1. Cu2Pd3Ti2 (C2/m): ML-r2SCAN Fermi-level density of states 0.514 per eV per atom
2. Y2CoAg (Amm2): ML-r2SCAN Fermi-level density of states 0.653 per eV per atom
3. CoSn3Au14 (Immm): ML-r2SCAN Fermi-level density of states 0.330 per eV per atom
4. Ga8Ni4La (I4/mmm): ML-r2SCAN Fermi-level density of states 0.358 per eV per atom
5. AuAs2 (Pnnm): ML-r2SCAN Fermi-level density of states 0.427 per eV per atom
6. Pt2AuZn (R-3m): ML-r2SCAN Fermi-level density of states 0.365 per eV per atom
7. BiGaBa2Sb (Pmmn): ML-r2SCAN+rVV10 Fermi-level density of states 0.381 per eV per atom
8. Ag29Au7F36 (Immm): ML-r2SCAN Fermi-level density of states 0.101 per eV per atom
9. NpAs2 (P4/nmm): ML-r2SCAN Fermi-level density of states 0.459 per eV per atom
10. Cu5Au2Zn (I4/mmm): ML-r2SCAN Fermi-level density of states 0.277 per eV per atom
11. PdAs2Te6 (P-31m): ML-r2SCAN+rVV10 Fermi-level density of states 0.504 per eV per atom
12. GaCuSc (P6_3/mmc): ML-r2SCAN Fermi-level density of states 0.462 per eV per atom
13. GaMg2As (Amm2): ML-r2SCAN+rVV10 Fermi-level density of states 0.180 per eV per atom
14. Al3CuZr4 (Pmma): ML-r2SCAN Fermi-level density of states 0.667 per eV per atom
15. SrZnGe2 (P4/mmm): ML-r2SCAN Fermi-level density of states 0.347 per eV per atom
16. Zr3SiAl2 (P4/mmm): ML-r2SCAN Fermi-level density of states 0.639 per eV per atom